Approximate values from a learned model for materials that may not exist

triclinic V$_{2}$Co$_{3}$Si$_{3}$B$_{5}$Pd$_{2}$ [P1] by ML-r²SCAN → K$_{0}$ 221 GPa
rhombohedral CoRu(BO$_{3}$)$_{2}$ [R-3] by ML-PBEsol+U (remark: without LO-TO splitting) → maximum zone-center phonon frequency (no LO-TO splitting) 1217 cm⁻¹
hexagonal WN(10-10) deposited on orthorhombic KNbO$_{3}$(100), coincidence cell 2 by ML-r²SCAN+rVV10 with HSE06 band edges (remark: this method failed a lab check) → electron Schottky barrier -0.12 eV
Zr3Pt8Ga3 [C2/m], (10-1) surface by ML-r²SCAN+rVV10 → work function 4.47 eV
amorphous Ta59Hf32Zr9 oxide by ML-r²SCAN+rVV10 (remark: a learned potential made the glass) → dens. 8.02 g/cm3
AlP/Al0.875Ga0.125As on GaAs(001) by ML-HSE06 with spin–orbit coupling (remark: this method failed a lab check) → E$_{c}$(Al$_{0.875}$Ga$_{0.125}$As) - E$_{c}$(AlP) 0.51 eV
triclinic Ba$_{6}$UAl$_{2}$S$_{13}$ (barium uranium aluminum sulfide) [P-1] by ML-r²SCAN → m$_{h}$* 7.9 m_0
bilayer CuPSe3 by ML-r²SCAN+rVV10 (remark: this method failed a lab check) → work of separation 0.282 J/m²